trigonal Mn2PdAu9 [P-3m1]
functional: ML-r2SCAN meta-GGA
density of states at the Fermi energy: 0.330 per eV per atom

rooseveltite (bismuth orthoarsenate)
functional: ML-r2SCAN meta-GGA
effective LO phonon energy ħω_LO: 43.5 meV

triclinic Ba2CdCuO4 [P-1]
functional: ML-r2SCAN meta-GGA
elastic constant C33: 126 GPa

LiFeGaH6 [P63]
functional: ML-r2SCAN meta-GGA
valence-band hole effective mass within the ab plane: 8.8 m_e